Estimated by a model fitted to DFT

According to ML-HSE06, a nitrogen–phosphorus defect pair (N_{i}–P_{O}) in m-HfO2 (remark: shallow levels aren't counted) has a trap level Et − Ev (+4/+2) of 2.25 eV.